Estimated by a model fitted to DFT

[ML-r2SCAN+rVV10] AcOCl(001) [P4/nmm] on top of SrTiO3(100) [Pm-3m]: W_sep = 0.58 J m⁻²
[ML-r2SCAN+rVV10] Pnma Pt2Ge3(100) on P63/mmc Re(10-10): W_sep = 3.54 J m⁻²
[ML-r2SCAN+rVV10] LiBr(100) [Fm-3m] on top of LaRhO3(100) [Pnma]: W_sep = 0.81 J m⁻²
[ML-r2SCAN+rVV10] GeO2(100) [P4_2/mnm] on top of BaZrN2(001) [P4/nmm]: W_sep = 0.96 J m⁻²
[ML-r2SCAN+rVV10] VB2(10-11) [P6/mmm] on top of Mo(110) [Im-3m]: W_sep = 4.61 J m⁻²
[ML-r2SCAN+rVV10] Na(110)/cubic perovskite-type SrVO3(110) (remark: this method has passed no lab check, and failed one on pairs that react): W_sep = 0.93 J m⁻²
[ML-r2SCAN+rVV10] ZrB2(0001) [P6/mmm] on top of Ni2In3(10-10) [P-3m1]: W_sep = 3.52 J m⁻²
[ML-r2SCAN+rVV10] Ti(0001)/orthorhombic perovskite-type CaZrO3(001) (remark: this method failed a lab check: a work of adhesion's change between two substrates): W_sep = 2.49 J m⁻²
[ML-r2SCAN+rVV10] TiAl(101) [P4/mmm] on top of TaO2(101) [P4_2/mnm]: W_sep = 3.25 J m⁻²
[ML-r2SCAN+rVV10] ZnPdF6(0001) [R-3] on top of C(111) [Fd-3m]: W_sep = 1.72 J m⁻²
[ML-r2SCAN+rVV10] Ba3V2O8(0001) [R-3m] on top of ScTaO4(110) [P2/c]: W_sep = 0.97 J m⁻²
[ML-r2SCAN+rVV10] Ti5Al2C3(0001) [R-3m] on top of TmMg(100) [Pm-3m]: W_sep = 2.96 J m⁻²
[ML-r2SCAN+rVV10] ScAl3(100) [Pm-3m] on top of Ag(111) [Fm-3m]: W_sep = 2.28 J m⁻²
[ML-r2SCAN+rVV10] RuAl(100) [Pm-3m] on top of V2AlC(0001) [P6_3/mmc]: W_sep = 6.15 J m⁻²
[ML-r2SCAN+rVV10] Pm-3m RuAl(110) on I4/mcm KInTe2(110) (remark: this method failed a lab check: work of separation): W_sep = 1.68 J m⁻²
[ML-r2SCAN+rVV10] PtCoO2(0001) [R-3m] on top of ZrTe3(001) [P2_1/m]: W_sep = 2.64 J m⁻²
[ML-r2SCAN+rVV10] I4/mcm Nb5Si3(101) on Pm-3m CuAu3(111): W_sep = 3.07 J m⁻²
[ML-r2SCAN+rVV10] Co(10-10) [P6_3/mmc] on top of CaIn2P2(10-10) [P6_3/mmc] (remark: this method failed a lab check: work of separation): W_sep = 1.66 J m⁻²
[ML-r2SCAN+rVV10] MoB(001) [I4_1/amd] on top of Cs2P3(001) [Fmmm] (remark: this method failed a lab check: work of separation): W_sep = 0.52 J m⁻²
[ML-r2SCAN+rVV10] YB12(111) [Fm-3m] on top of NdZn(110) [Pm-3m]: W_sep = 3.5 J m⁻²
[ML-r2SCAN+rVV10] C2/m CuAl(10-1) on Im-3m Ta(100): W_sep = 3.9 J m⁻²
[ML-r2SCAN+rVV10] Tl(10-11) [P6_3/mmc] on top of Nb3Se4(10-10) [P6_3/m]: W_sep = 1.02 J m⁻²
[ML-r2SCAN+rVV10] FeAl6(100) [Cmcm] on top of BaAu2P4(001) [Fddd] (remark: this method failed a lab check: work of separation): W_sep = 1.96 J m⁻²
[ML-r2SCAN+rVV10] Ba2ZnO3(001) [C2/c] on top of Pb2ZrTiO6(110) [I4mm] [perovskite (100)]: W_sep = 2.02 J m⁻²
[ML-r2SCAN+rVV10] P6/mmm TiB2(10-11) on Pnnm PtGe2(110): W_sep = 2.58 J m⁻²
[ML-r2SCAN+rVV10] CuAu3(110) [Pm-3m] on top of LaS(100) [Fm-3m]: W_sep = 1.97 J m⁻²
[ML-r2SCAN+rVV10] W(110)/scheelite-type CaWO4(112) (remark: this method failed a lab check: a work of adhesion's change between two substrates): W_sep = 1.21 J m⁻²
[ML-r2SCAN+rVV10] B6O(01-12) [R-3m] on top of BeSe(100) [F-43m]: W_sep = 2.89 J m⁻²
[ML-r2SCAN+rVV10] TaAs2(10-1) [C2/m] on top of InSb(110) [F-43m] (remark: this method failed a lab check: work of separation): W_sep = 0.64 J m⁻²
[ML-r2SCAN+rVV10] Ni(111) [Fm-3m] on top of YB6(111) [Pm-3m]: W_sep = 3.13 J m⁻²
[ML-r2SCAN+rVV10] MoN(10-11) [P6_3mc] on top of Li(110) [Im-3m]: W_sep = 2.36 J m⁻²
[ML-r2SCAN+rVV10] Nb3S4(10-10) [P6_3/m] on top of LaZn(110) [Pm-3m]: W_sep = 1.86 J m⁻²